Learned estimates of DFT results for possibly hypothetical materials (not simulated directly).

Calculations on the Sb(0001)/InGaP$_{2}$(001) [zincblende (100)] interface with ML-r2SCAN+rVV10 with HSE06 band edges (remark: this method failed a lab check) yield an n-type SBH of 1.28 eV.

Calculations on the Nb$_{3}$Sn(111)/KYS$_{2}$(0001) interface with ML-r2SCAN+rVV10 with HSE06 band edges (remark: this method failed a lab check) yield an n-type SBH of 1.14 eV.

Calculations on the Nb$_{4}$O$_{5}$(100)/Ba$_{5}$Ta$_{4}$O$_{15}$(0001) interface with ML-r2SCAN+rVV10 with HSE06 band edges (remark: this method failed a lab check) yield an n-type SBH of 0.47 eV.

Calculations on Fm-3m TiN(100) on Pna21 ZnSiN2(100) with ML-r2SCAN+rVV10 with HSE06 band edges (remark: this method failed a lab check) yield an n-type SBH of 2.25 eV.

With ML-r2SCAN+rVV10 with HSE06 band edges, we obtain for P63/mmc C(0001) on I-42m Cu2CdGeSe4(001) (remark: this method failed a lab check) an n-type SBH of 0.19 eV.

With ML-r2SCAN+rVV10 with HSE06 band edges, we obtain for the β-W(100)/Sb$_{2}$Te$_{3}$(0001) interface (remark: this method failed a lab check) an n-type SBH of -0.03 eV.

Calculations on the V$_{2}$AlC(0001)/hexagonal GaN(10$\bar{1}$0) interface, lattice match 3 with ML-r2SCAN+rVV10 with HSE06 band edges (remark: this method failed a lab check) yield an n-type SBH of 0.89 eV.

With ML-r2SCAN+rVV10 with HSE06 band edges, we obtain for I-4 Ni3P(110) on Cmc21 K2Se3(100), fit 2 (remark: this method failed a lab check) an n-type SBH of 0.66 eV.

Calculations on the HfTe$_{3}$(001)/CaAl$_{4}$O$_{7}$(100) interface with ML-r2SCAN+rVV10 with HSE06 band edges (remark: this method failed a lab check) yield an n-type SBH of 3.86 eV.

With ML-r2SCAN+rVV10 with HSE06 band edges, we obtain for the MoP(10$\bar{1}$0)/CaO(100) interface (remark: this method failed a lab check) an n-type SBH of 4.25 eV.

Calculations on the CuAl$_{2}$(101)/LiH(100) interface with ML-r2SCAN+rVV10 with HSE06 band edges (remark: this method failed a lab check) yield an n-type SBH of 1.47 eV.

Calculations on Fm-3m Ir(110) on Pm-3m BaSnO3(110) with ML-r2SCAN+rVV10 with HSE06 band edges (remark: this method failed a lab check) yield an n-type SBH of -0.06 eV.

With ML-r2SCAN+rVV10 with HSE06 band edges, we obtain for P42/mnm TaO2(100) on P-62m NaO(10-10) (remark: this method failed a lab check) an n-type SBH of 1.19 eV.

Calculations on the NbGa$_{3}$(001)/ZnSe(110) interface with ML-r2SCAN+rVV10 with HSE06 band edges (remark: this method failed a lab check) yield an n-type SBH of 0.76 eV.

Calculations on Fm-3m Pd(111) on P-3m1 Ge2As2Te5(0001) with ML-r2SCAN+rVV10 with HSE06 band edges (remark: this method failed a lab check) yield an n-type SBH of 0.21 eV.

Calculations on Pnma Ru2Si(001) on Cm AlGa3N4(010) [wurtzite (11-20)] with ML-r2SCAN+rVV10 with HSE06 band edges (remark: this method failed a lab check) yield an n-type SBH of 1.49 eV.

With ML-r2SCAN+rVV10 with HSE06 band edges, we obtain for the NdCd(110)/ZrO$_{2}$(100) (P4$_{2}$/mnm) interface (remark: this method failed a lab check; 4f levels left out) an n-type SBH of 0.69 eV.

With ML-r2SCAN+rVV10 with HSE06 band edges, we obtain for the ZrAl$_{3}$(101)/InGaAs$_{2}$(100) [zincblende (110)] interface (remark: this method failed a lab check) an n-type SBH of 0.00 eV.

Calculations on the Na(110)/MgSb$_{2}$O$_{6}$(001) interface with ML-r2SCAN+rVV10 with HSE06 band edges (remark: this method failed a lab check) yield an n-type SBH of 0.16 eV.

Calculations on the BaAg$_{5}$(11$\bar{2}$1)/MgF$_{2}$(110) interface with ML-r2SCAN+rVV10 with HSE06 band edges (remark: this method failed a lab check) yield an n-type SBH of 2.08 eV.

Calculations on Pm-3m Ti3AlN(110) on P63/mmc InSe(0001) with ML-r2SCAN+rVV10 with HSE06 band edges (remark: this method failed a lab check) yield an n-type SBH of 0.72 eV.

Calculations on the Pd$_{3}$Sn(110)/CaZn$_{2}$P$_{2}$(0001) interface with ML-r2SCAN+rVV10 with HSE06 band edges (remark: this method failed a lab check) yield an n-type SBH of 1.02 eV.

With ML-r2SCAN+rVV10 with HSE06 band edges, we obtain for the Pd$_{3}$B(001)/ferroelectric orthorhombic ZrO$_{2}$(100) interface, lattice match 4 (remark: this method failed a lab check) an n-type SBH of 1.52 eV.

Calculations on P63/mmc Zn(0001) on P212121 Ag2GeO3(010) with ML-r2SCAN+rVV10 with HSE06 band edges (remark: this method failed a lab check) yield an n-type SBH of 0.01 eV.

With ML-r2SCAN+rVV10 with HSE06 band edges, we obtain for the Al(111)/ZnO(0001)A interface (remark: this method failed a lab check) an n-type SBH of 0.06 eV.

With ML-r2SCAN+rVV10 with HSE06 band edges, we obtain for the In(110)/CaGa$_{2}$As$_{2}$(11$\bar{2}$0) interface (remark: this method failed a lab check) an n-type SBH of 0.82 eV.

Calculations on the CoSi(100)/BaH$_{2}$(100) interface with ML-r2SCAN+rVV10 with HSE06 band edges (remark: this method failed a lab check) yield an n-type SBH of 1.51 eV.

With ML-r2SCAN+rVV10 with HSE06 band edges, we obtain for the Ti$_{2}$AlC(0001)/LiBr(100) interface, lattice match 2 (remark: this method failed a lab check) an n-type SBH of 1.32 eV.

With ML-r2SCAN+rVV10 with HSE06 band edges, we obtain for the Fe$_{4}$N(111)/Cu$_{3}$TaSe$_{4}$(110) interface (remark: this method failed a lab check) an n-type SBH of 0.97 eV.

With ML-r2SCAN+rVV10 with HSE06 band edges, we obtain for the SrTl(110)/cubic GeTe(110) interface (remark: this method failed a lab check) an n-type SBH of 0.22 eV.

With ML-r2SCAN+rVV10 with HSE06 band edges, we obtain for the CuS(0001)/ZnIn$_{2}$Te$_{4}$(100) interface (remark: this method failed a lab check) an n-type SBH of 0.52 eV.

Calculations on I4/mmm In(001) on I4/mmm Sr4As2O(001) with ML-r2SCAN+rVV10 with HSE06 band edges (remark: this method failed a lab check) yield an n-type SBH of 0.56 eV.